None of the values below was calculated or measured; each is a machine-learned estimate of what the named method would yield. Some random noise has been added.

ML-estimated r2SCAN+rVV10 | Pb(111) deposited over N at a dose of 8.2e14 cm^-2 on RuB2(110) (ruthenium diboride structure) (remark: this method has passed no lab check, and failed one on pairs that react) | interfacial work of separation (both surfaces relaxed, impurity retained by the one that binds it more strongly) | 1.35 J/m2
For Ir(111)/polar orthorhombic hafnia-type HfO2(110) with 8.2e14 atoms/cm² of F between film and substrate (remark: this method failed a lab check: a work of adhesion's change between two substrates), ML-estimated r2SCAN+rVV10 gives the relaxed separation energy per unit area as 2.0 J/m².
Evaluating the association energy (energy released on pairing, with all species neutral) for the first-neighbour pair formed by an extra Ag atom between lattice sites and the Al_i defect in wurtzite GaN with ML-estimated HSE06 gives about 1.0 eV.
We report the ML-estimated HSE06 pair binding strength (energy by which the neutral pair lies below its separate neutral constituents) for interstitial Ru and interstitial Li in adjacent positions in the ZnTe lattice as 1.0 eV.
Within the ML-estimated HSE06 approximation, the binding energy (cost of moving the two defects far apart, all species neutral) for the first-neighbour pair formed by W on the Ge sublattice and the Mn-on-Ge substitution in SiGe (F-43m) takes the value 0.6 eV.
Question: For a pair of adjacent defects in SiGe comprising substitutional N on the Ge site and one Hf atom in an interstitial position, what is the neutral-pair binding energy (positive when the pair is more stable than its separate neutral parts) in ML-estimated HSE06? Answer: 2.14 eV.
The ML-estimated r2SCAN prediction for the separation energy per unit area (after relaxation, impurity kept on the side that minimizes the energy) of the Rh(001)/ZnGa2O4(001) (spinel structure) interface with P impurities at 8.7e14 cm⁻² (remark: not checked against measurements) is 0.6 J/m2.
The binding energy (cost of moving the two defects far apart, all species neutral) that ML-estimated HSE06 assigns to Si with the Pt_i defect sitting right next to a single Na interstitial is 1.26 eV.
With exchange and correlation described by ML-estimated r2SCAN, the energy of segregation (dopant at the optimal interface site minus dopant in the semiconductor) for an extra vanadium atom between lattice sites at the buried interface of Hf-covered Si(001) (remark: an idealized interface) is -2.1 eV.
ML-estimated r2SCAN | an interstitial Ag atom sitting between the Mo (bcc) film and the Si(001) surface (remark: an idealized interface) | dopant segregation energy (positive if the dopant prefers the semiconductor interior to every interface site) | -1.68 eV
In the ML-estimated HSE06 description of the 1NN complex of a single Sr atom replacing Hf with one Fe atom in an interstitial position in monoclinic HfO2, the neutral-state binding energy is 5.55 eV.
The short answer is that the ML-estimated HSE06 pair binding energy (neutral charge states, negative if unbound) for a single Al interstitial in the first coordination shell of the Ta_i defect in silicon is 0.9 eV.
If ML-estimated HSE06 is used for the Pt_Si substitutional defect paired with the Ag_Ge substitutional defect at nearest-neighbour distance in SiGe (F-43m) (remark: all defects neutral), the resulting binding energy is about 0.4 eV.
Evaluating the work of separation (relaxed, with the impurity staying on whichever surface gives the lower energy) for Rh(111)/lithium niobate-type LiTaO3(10-10) with 7.1 atoms/nm² of F between film and substrate (remark: not checked against measurements) with ML-estimated r2SCAN gives 1.32 J/m².
The table lists the ML-estimated r2SCAN separation energy per unit area (after relaxation, impurity kept on the side that minimizes the energy) for Sb(0001) on anti-CdI2-type Ta2C(01-11) with 4.9 N atoms per square nanometre where the two meet (remark: not checked against measurements) as 0.17 J/m².
